| formula | functional | remark | estimated Tauc gap [eV] |
|---|---|---|---|
| amorphous Ti62B38 oxide | ML-r2SCAN with HSE06's shift | a learned potential made the glass; this method failed a lab check | 4.14 |